Machine-learned estimates follow: all values approximate what the named method would give, and none is a calculation or measurement. Some random noise has been added.

Estimated relaxed separation work (lower of the values for leaving the impurity on the film or on the substrate) for Pt(111) on wolframite-structured InTaO4(-111) with C at 0.45 monolayer coverage where the two meet (remark: not checked against measurements) (ML-estimated r2SCAN meta-GGA): 0.6 J m-2.
If ML-estimated HSE06 hybrid DFT is used for a complex of chlorine replacing oxygen and gold at an interstitial site in monoclinic ZrO2, the resulting E_bind for neutral defects (positive = bound) is 2.4 eV.
The segregation energy (dopant energy at the best interface site minus that inside the semiconductor) for interstitial Hf at the interface of Tm on SiGe(001) (remark: an idealized interface), according to ML-estimated r2SCAN meta-GGA, is -1.6 eV.
As for a cluster of one Al and three Mg substituted next to a vacancy in diamond-cubic Ge (Fd-3m) (remark: all defects neutral), the cumulative binding energy with ML-estimated HSE06 hybrid DFT comes out at 3.72 eV.
Property: pairing energy for neutral pair from neutral constituents (positive = bound); system: a nearest-neighbor Ru$_{Si}$–Zn$_{i}$ pair in diamond cubic elemental silicon (No. 227); ML-estimated HSE06 hybrid DFT value: 1.8 eV.
